Crystal; Theory; Remark; per-atom formation energy [eV per atom]
Si0.61Mg0.26Ti0.13O1.74 glass; ML-r2SCAN+rVV10; a learned potential made the glass; -3.0
Ge0.46As0.26Sb0.13Te0.15 glass; ML-r2SCAN+rVV10; a learned potential made the glass; 0.1
Si0.93B0.07O1.96 glass; ML-r2SCAN+rVV10; a learned potential made the glass; -2.9
silicon-carbon-hydrogen glass (42 at.% Si, 33 at.% C and 25 at.% H, mass density 2.502 g cm⁻³); ML-r2SCAN+rVV10; a learned potential made the glass; 0.1
amorphous Zr50B50 oxynitride with 71% N; ML-r2SCAN+rVV10; a learned potential made the glass; -1.8
In0.71Hf0.29O1.65 glass; ML-r2SCAN+rVV10; a learned potential made the glass; -2.4
amorphous Zr87Al13 oxynitride with 12% N; ML-r2SCAN+rVV10; a learned potential made the glass; -3.4
amorphous Co77P9B14; ML-r2SCAN; a learned potential made the glass; 0.0
amorphous Co83Hf9Au8; ML-r2SCAN; a learned potential made the glass; 0.0
amorphous Al64Bi36 oxide; ML-r2SCAN+rVV10; a learned potential made the glass; -2.5
Fe0.74Ta0.1Zr0.06B0.1 glass; ML-r2SCAN; a learned potential made the glass; 0.1
Ta0.55H0.45 glass (mass density 2.053 g cm⁻³); ML-r2SCAN+rVV10; a learned potential made the glass; 0.0
Si0.8Al0.13Hf0.07O1.94 glass; ML-r2SCAN+rVV10; a learned potential made the glass; -3.0
Y0.13Si0.46C0.41 glass (mass density 2.682 g cm⁻³); ML-r2SCAN+rVV10; a learned potential made the glass; -0.1
silicon aluminum oxynitride glass (Al/(Si+Al) = 0.16, N/(N+O) = 0.58); ML-r2SCAN+rVV10; a learned potential made the glass; -1.8
Fe0.64Mg0.36 glass (mass density 2.346 g cm⁻³); ML-r2SCAN+rVV10; a learned potential made the glass; 0.3
Te0.63Nb0.23Ge0.1Al0.04O2.1 glass; ML-r2SCAN+rVV10; a learned potential made the glass; -1.7
Bi0.81Ta0.19O1.69 glass; ML-r2SCAN+rVV10; a learned potential made the glass; -1.8
amorphous Hf67La24Ta9 oxide; ML-r2SCAN+rVV10; a learned potential made the glass; -3.7
Sb0.27Se0.6S0.13 glass; ML-r2SCAN+rVV10; a learned potential made the glass; -0.1
amorphous Si81Ta9Pt6B4 oxide; ML-r2SCAN+rVV10; a learned potential made the glass; -2.9
Zr0.39Fe0.28B0.12Te0.21 glass; ML-r2SCAN; a learned potential made the glass; -0.3
Zr0.39P0.61 glass (mass density 2.279 g cm⁻³); ML-r2SCAN+rVV10; a learned potential made the glass; -1.0
W0.81Cu0.19 glass; ML-r2SCAN; a learned potential made the glass; 0.4
amorphous C73H19Si8 at 2.106 g/cm³; ML-r2SCAN+rVV10; a learned potential made the glass; 0.4
Ti0.63Ba0.19Ca0.18O1.63 glass; ML-r2SCAN+rVV10; a learned potential made the glass; -3.4
amorphous Zn76Si18Ni6 oxide; ML-r2SCAN+rVV10; a learned potential made the glass; -1.9
Ti0.59Sr0.41O1.59 glass; ML-r2SCAN+rVV10; a learned potential made the glass; -3.4
amorphous Fe38Cu48B14; ML-r2SCAN; a learned potential made the glass; 0.1
magnesium hafnium oxynitride glass (Hf/(Mg+Hf) = 0.29, N/(N+O) = 0.9); ML-r2SCAN+rVV10; a learned potential made the glass; -1.5
Ag0.46Se0.19S0.35 glass; ML-r2SCAN+rVV10; a learned potential made the glass; 0.0
Si0.68Ga0.24B0.08O1.84 glass; ML-r2SCAN+rVV10; a learned potential made the glass; -2.7